Surrogate-model predictions

A vacancy next to an interstitial Na atom (V_Si–Na_i) in diamond cubic silicon (space group No. 227) was studied in surrogate hybrid DFT (HSE06) (remark: shallow levels aren't counted), where its transition level below conduction band (-1/-2) equals 0.14 eV.
Interstitial Sn (Sn_i) diffusion in orthorhombic disilicon dinitride oxide (neutral) was studied in estimated DFT (r2SCAN), where its migration barrier equals 0.89 eV.